Estimated by a model fitted to DFT

{"compound": "4H-SiC", "system": "diffusion of the Bi_Si-V_Si complex, neutral charge state", "method": "surrogate HSE", "migration barrier [eV]": 5.61}
{"compound": "monoclinic HfO2", "system": "oxygen vacancy complexed with beryllium on the hafnium site", "method": "surrogate HSE", "E_bind (positive = bound) for Be_Hf′′ + V_O• → (Be_Hf–V_O)′ [eV]": 1.27}
{"compound": "low quartz (SiO2)", "system": "potassium interstitial complexed with the oxygen vacancy", "method": "surrogate HSE", "remark": "shallow levels aren't counted", "charge-state transition level (0/-) referenced to the VBM [eV]": 6.39}
{"compound": "monoclinic ZrO2", "space_group": "P2_1/c, #14", "system": "nickel interstitial complexed with antimony on the zirconium site", "method": "ML-HSE", "E_bind (positive = bound) for Sb_Zr• + Ni_i•• → (Sb_Zr–Ni_i)••• [eV]": -0.22}